Predictions of a model fitted to DFT for possibly hypothetical materials:

ML-r²SCAN run on Zr₆CuAg (space group I4/mmm, no. 139) finished: formation energy = -0.03 eV/atom
ML-HSE06 run on Y4In3SnN4 (space group P4/nmm) finished: estimated band gap = 0.00 eV